Estimates only: a machine-learned model predicted what each named method would give, and no value below is a calculation or measurement. Some random noise has been added.

The surrogate HSE data give the association energy for neutral pair from neutral constituents (positive means attraction) for the gallium–hafnium complex (GaCu–HfCu) in dicopper oxide (Cu2O) (Pn-3m) as 1.81 eV.
The predicted neutral complex binding energy for WS2 monolayer containing phosphorus at a site normally held by S and one gold atom adsorbed on the sheet as nearest neighbours, using surrogate HSE, is 2.05 eV.
Here the pair binding energy (neutral defects, positive means attraction) for F on S's site next to interstitial N in 2H-WS2 (P63/mmc) is given by surrogate HSE as 1.12 eV.
The surrogate HSE result for the Eb (neutral defects, energy cost of separating the pair) of a defect pair of a Zn interstitial and Ti at the Si position in 3C-silicon carbide is 1.2 eV.
Result for Au_i-Se_O in tetragonal zirconium orthosilicate (I41/amd), surrogate HSE level, binding energy (positive if they attract) (between neutral defects): 0.8 eV.
Property: binding energy (positive if they attract) (between neutral defects); system: Bi on P's site next to interstitial Mo in zinc-blende InP (F-43m); surrogate HSE value: 0.14 eV.
The surrogate HSE binding energy of the complex for neutral pair from neutral constituents (energy cost of separating the pair) for a substitutional S impurity at the N site next to the B self-interstitial in boron nitride (F-43m, No. 216) is about 0.3 eV.
